GaGdSi2O7 (Cc, #9)
functional: ML-r²SCAN
Debye temperature Θ_D based on the mean phonon frequency ⟨ω⟩: 893 K

MgCs2Br4 (Pnma, #62)
functional: ML-r2SCAN+rVV10
Debye temperature Θ_D based on the mean phonon frequency ⟨ω⟩: 192 K

FeMoP2 (P6_3/mmc, #194)
functional: ML-r²SCAN
Debye temperature Θ_D based on the mean phonon frequency ⟨ω⟩: 528 K

HgCl2 (Pna2_1, #33)
functional: ML-r2SCAN+rVV10
Debye temperature Θ_D based on the mean phonon frequency ⟨ω⟩: 245 K

SrMgNiP2O8 (P-1, #2)
functional: ML-r2SCAN+U
Debye temperature Θ_D based on the mean phonon frequency ⟨ω⟩: 895 K

GaTaCe3Ba5O15 (P6_3/mmc, #194)
functional: ML-r2SCAN+U
Debye temperature Θ_D based on the mean phonon frequency ⟨ω⟩: 513 K

GaScSr2O5 (Imma, #74)
functional: ML-r²SCAN
Debye temperature Θ_D based on the mean phonon frequency ⟨ω⟩: 596 K

Ga2Ca3N4 (C2/c, #15)
functional: ML-r²SCAN
Debye temperature Θ_D based on the mean phonon frequency ⟨ω⟩: 622 K

YAg3 (Pmmn)
functional: ML-r²SCAN
Debye temperature Θ_D based on the mean phonon frequency ⟨ω⟩: 200 K

NiPu2O6 (Pnnm, #58)
functional: ML-r2SCAN+U
Debye temperature Θ_D based on the mean phonon frequency ⟨ω⟩: 608 K

Ca2FeSeO6 (P1)
functional: ML-r2SCAN+U
Debye temperature Θ_D based on the mean phonon frequency ⟨ω⟩: 663 K

KSb2O4Cl (C2/m)
functional: ML-r2SCAN+rVV10
Debye temperature Θ_D based on the mean phonon frequency ⟨ω⟩: 557 K